Machine-learning estimates, not calculations

Crystal & Method & Work of separation [J m⁻²] \\
\hline
Pm-3m YAg(110) on Pm-3m NiAl(111) & surrogate r2SCAN+rVV10 & 3.18 \\